Surrogate-model predictions

[ML-r²SCAN+rVV10] platinum silicide (100)/FeAl₃Si₂(001) interface: work of separation = 3.27 J m-2
[ML-r²SCAN+rVV10] Ti₂AlC(0001)/calcium dialuminate (100) interface (remark: this method failed a lab check: work of separation): work of separation = 2.3 J m-2
[ML-r²SCAN+rVV10] Mo₃Ga(111)/rubidium hexachloroplatinate (111) interface (remark: this method failed a lab check: work of separation): work of separation = 1.7 J m-2
[ML-r²SCAN+rVV10] ZrRu(110)/Ba₂ZnAs₂(010) interface (remark: this method failed a lab check: work of separation): work of separation = 1.45 J m-2